Output of a DFT surrogate for known or invented materials

Task: estimate the ML-r²SCAN+U result for TiV6O16 (Cc) (at 300 K).
Answer: polycrystalline lattice thermal conductivity (100 nm grain size) 1.70 W m⁻¹ K⁻¹

Task: estimate the ML-r²SCAN+rVV10 result for HoTeBr (No. 59) (at 300 kelvin).
Answer: polycrystalline lattice thermal conductivity (100 nm grain size) 2.25 W m⁻¹ K⁻¹

Q: What does ML-r²SCAN give for EuCaF4 (R-3m) (at 300 K)?
A: The polycrystalline lattice thermal conductivity (100 nm grain size) is 2.75 W m⁻¹ K⁻¹.

Q: What does ML-r²SCAN give for BeSiAsP (No. 9) (at 300 kelvin)?
A: The polycrystalline lattice thermal conductivity (100 nm grain size) is 20.9 W m⁻¹ K⁻¹.

Task: estimate the ML-r²SCAN result for BeHgPO₄ (No. 33) (at 300 kelvin).
Answer: polycrystalline lattice thermal conductivity (100 nm grain size) 1.66 W m⁻¹ K⁻¹

Q: What does ML-r²SCAN give for In₃Li₂SbSe₈ (No. 166) (at 300 kelvin)?
A: The polycrystalline lattice thermal conductivity (100 nm grain size) is 1.47 W m⁻¹ K⁻¹.

Q: What does ML-r²SCAN give for blossite (copper(II) pyrovanadate) (at 300 kelvin)?
A: The polycrystalline lattice thermal conductivity (100 nm grain size) is 1.17 W m⁻¹ K⁻¹.

Q: What does ML-r²SCAN give for FeGaO₃ (No. 14) (at 300 kelvin)?
A: The polycrystalline lattice thermal conductivity (100 nm grain size) is 4.5 W m⁻¹ K⁻¹.

Q: What does ML-r²SCAN+rVV10 give for GaAg₂PS₄ (No. 1) (at 300 kelvin)?
A: The polycrystalline lattice thermal conductivity (100 nm grain size) is 0.53 W m⁻¹ K⁻¹.

Task: estimate the ML-r²SCAN result for TiPbO₄ (No. 65) (at 300 kelvin).
Answer: polycrystalline lattice thermal conductivity (100 nm grain size) 7.1 W m⁻¹ K⁻¹

Q: What does ML-r²SCAN give for La8Cu7O19 (C2/c) (at 300 K)?
A: The polycrystalline lattice thermal conductivity (100 nm grain size) is 1.85 W m⁻¹ K⁻¹.

Task: estimate the ML-r²SCAN result for VLaNaO₄ (No. 129) (at 300 kelvin).
Answer: polycrystalline lattice thermal conductivity (100 nm grain size) 2.39 W m⁻¹ K⁻¹

Q: What does ML-r²SCAN give for Al₂Pr₂La₄P₂O₁₇ (No. 15) (at 300 kelvin)?
A: The polycrystalline lattice thermal conductivity (100 nm grain size) is 2.14 W m⁻¹ K⁻¹.

Q: What does ML-r²SCAN+U give for C5H6MnN2O6 (P21/c) (at 300 K)?
A: The polycrystalline lattice thermal conductivity (100 nm grain size) is 1.41 W m⁻¹ K⁻¹.

Q: What does ML-r²SCAN give for Sn₂PtRuNb₂ (No. 1) (at 300 kelvin)?
A: The polycrystalline lattice thermal conductivity (100 nm grain size) is 5.5 W m⁻¹ K⁻¹.

Q: What does ML-r²SCAN give for CuLuO₂ (No. 194) (at 300 kelvin)?
A: The polycrystalline lattice thermal conductivity (100 nm grain size) is 8.9 W m⁻¹ K⁻¹.